{"formula": "stack of two VGeNi monolayers", "xc": "ML-r2SCAN+rVV10", "remark": "this method failed a lab check", "interfacial work of separation [J m-2]": 0.400}
{"formula": "Ti4HgSr3O12", "sg": "P21/m, monoclinic", "xc": "ML-r2SCANh", "clamped-ion dielectric permittivity ε(∞)": 5.37}
{"formula": "SbB3O6", "sg": "P213, cubic", "xc": "ML-r2SCAN", "effective mass of holes [m_e]": 9.8}
{"formula": "Tc3MoPSe3", "sg": "I4/mmm", "xc": "ML-r2SCAN+rVV10", "formation energy [eV/atom]": -0.46}